Properties predicted by machine learning for materials that may not exist:

Within ML-RPBE, a (110)-oriented orthorhombic AsGaTe<sub>2</sub> surface (Cmcm) is found to have a H adsorption energy (RPBE) of 0.53 eV.
Within ML-r2SCAN on a learned potential's paths, migration of the gallium interstitial in luzonite-type As<sub>4</sub>Ga<sub>3</sub>In (ion charge: 3, path: the easiest) is found to have a migration barrier E<sub>m</sub> of 0.99 eV.
A vacant hydrogen site in monoclinic CdHNaO<sub>4</sub>Si (P2<sub>1</sub>) was studied in ML-DD-RSH-CAM (remark: further charges may be stable), where its (+/0) thermodynamic transition level above the valence band edge equals 2.19 eV.
Within ML-DFT-r2SCAN, monazite-type AsNdO<sub>4</sub> is found to have an optical permittivity ε<sub>opt</sub> of 3.56.
Within ML-r2SCAN+rVV10 with HSE06 band edges, tetragonal TiAl(101)/cubic K<sub>2</sub>Te(110) (remark: this method failed a lab check) is found to have a φ<sub>Bn</sub> of 0.34 eV.
Within ML-DFT-PBEsol, the (001) surface of LaTiIr2 (P4/mmm) is found to have a surface energy σ of 1.17 J m-2.
Within ML-r2SCAN+rVV10, a (111)-oriented tetragonal Cd<sub>2</sub>GeSe<sub>4</sub> surface (P-42m) is found to have a surface energy σ of 0.52 J m-2.
Within ML-DFT-r2SCAN, Zr5In2N3 (R-3m) is found to have a B<sub>0</sub> of 160 GPa.
cubic F<sub>6</sub>LiNp (Fm-3m) was studied in ML-DFT-r2SCAN, where its effective hole mass equals 31.3 m0.
Within ML-DFT-r2SCAN, tetragonal Mg<sub>33</sub>Rh<sub>3</sub>TiZr<sub>2</sub> (P4/nmm) is found to have a shear modulus of elasticity of 29.1 GPa.
Within ML-DFT-HSE06, monoclinic AsCa<sub>2</sub>CoO<sub>6</sub> (P2<sub>1</sub>/c) is found to have an optical permittivity ε<sub>opt</sub> of 4.82.
amorphous Y<sub>21.7</sub>Al<sub>11.3</sub>Ca<sub>8.8</sub>O<sub>58.2</sub> was studied in ML-r2SCAN+rVV10 (remark: a learned potential made the glass), where its mass per unit volume equals 4.20 g cm⁻³.
Within ML-DFT-r2SCAN, the Au–Cu exchange defect in cubic AuCu<sub>3</sub> (Pm-3m) (charge: 0) is found to have a swap energy ΔE<sub>swap</sub> for two nearby atoms of 0.28 eV.
Within ML-DFT-r2SCAN, rhombohedral GaO<sub>3</sub>Sc (R3m) (temperature: 300) is found to have an isotropic average of the lattice thermal conductivity tensor at room temperature without isotopic disorder (phonon Boltzmann equation, r2SCAN meta-GGA) of 18.3 W/(m K).
Within ML-r2SCAN+rVV10, tetragonal CaZnF<sub>4</sub>(001) on top of cubic HfN(100) (remark: this method failed a lab check) is found to have a work of separation per unit area of 1.95 J m-2.
Within ML-DFT-r2SCAN, Mn in an hcp Co matrix (T = 650 K) is found to have a grain boundary segregation free energy of -0.22 eV.